Within ML-r2SCAN with HSE06 band edges, Al replacing Be (Al$_{Be}$) in ZnBeSe$_{2}$ (zinc beryllium selenide) in No. 122 (at the defect's most favorable μ limit) (remark: further charges may be stable) is found to have a formation energy in the 0 charge state with the Fermi level at the valence band maximum of 1.87 eV.
Cs$_{2}$W$_{2}$O$_{7}$ (cesium ditungstate) in No. 1 was studied in ML-r2SCAN+U shifted to the HSE06 gap, where its index of refraction at 589 nm equals 1.94.
Within ML-r2SCAN, La$_{2}$NiPdC (lanthanum nickel palladium carbide) in No. 123 is found to have a mean ε2 over 800–2500 nm (interband only, no Drude term) of 20.1.
CsGdCuWO6 in P21 was studied in ML-r2SCAN, where its cohesive energy of the solid equals 5.78 eV atom⁻¹.
LiCoP in P4/nmm was studied in ML-r2SCAN, where its imaginary part of the interband dielectric function at 5 eV equals 6.53.
La$_{3}$CoS$_{6}$ (lanthanum cobalt sulfide) in No. 148 was studied in ML-r2SCAN + SOC, where its spin-splitting coefficient α for conduction electrons equals 0.0000 eV Å.
La$_{14}$Y$_{3}$Zn$_{21}$Si$_{18}$ (lanthanum yttrium zinc silicide) in No. 176 was studied in ML-r2SCAN, where its T$_{D}$ equals 352 K.
Tl$_{11}$Cu$_{4}$Nb$_{5}$S$_{20}$ (thallium copper niobium sulfide) in No. 1 was studied in ML-r2SCAN+rVV10, where its estimated direct gap E$_{g}$^dir equals 1.75 eV.
BaSrRu2O8 in R-3 (at 300 K) was studied in ML-r2SCAN, where its v$_{median}$ of heat-carrying phonons equals 1.72 km s⁻¹.
Co$_{13}$Ni$_{8}$Ir intermetallic in No. 63 was studied in ML-r2SCAN, where its light transmittance τ$_{v}$ of a 10 nm layer equals 17.6 %.
Within ML-r2SCAN, BaI$_{2}$·2H$_{2}$O in No. 15 is found to have an integrated molar absorption coefficient of the strongest IR band of 2055 km/mol.
Within ML-r2SCAN+U, ZnNi$_{2}$IrO$_{6}$ (zinc nickel iridium oxide) in No. 146 is found to have a m$_{n}$* parallel to the (001) plane of 1.97 m₀.